Q: What does ML-r2SCAN shifted to the HSE06 gap give for LiZnYF6 (P-31c)?
A: The onset of direct absorption at 1 per μm is 8.93 eV.

Q: What does ML-r2SCAN+rVV10 give for RbAgPb2Br6 (R3)?
A: The electron mass (in the ab plane) is 1.21 m_e.

Task: estimate the ML-r²SCAN result for Pd3Ga5 (Cmmm).
Answer: reflectance (450 nm) 60.7 %

Q: What does ML-r²SCAN give for Mg7Rh2In2 (Immm)?
A: The resistivity times mean free path is 15.6 ×10⁻¹⁶ Ω m².

Task: estimate the ML-r²SCAN result for NdAlZn8 (P4/mmm).
Answer: universal anisotropy index 0.36

Q: What does ML-r²SCAN give for Rb2NaHoF6 (I4/m)?
A: The vibrational free energy (200 K) is 7.9 meV/atom.

Task: estimate the ML-r2SCAN+rVV10 result for Tl (0001) on top of BaO-ended BaSnO3 (001).
Answer: spacing 2.98 Å

Task: estimate the ML-r2SCAN+U result for BaCa2NiF8 (P2/m).
Answer: Young's modulus 75 GPa

Q: What does ML-r2SCAN+U give for CaCu2Bi2O6 (C2/m)?
A: The density is 6.64 g/cm³.

Task: estimate the ML-r²SCAN result for La4NiPd (P4/mcc).
Answer: reflectance (550 nm) 63.6 %

Task: estimate the ML-r²SCAN result for LaBa4Al5 (P4/mmm).
Answer: mean interband ε2 from 800 to 2500 nm 26.7

Q: What does ML-r2SCAN+rVV10 give for a neutral Si monovacancy in Ba3SiO (Pm-3m) (at the Si-rich extreme)?
A: The unrelaxed formation energy is 2.68 eV.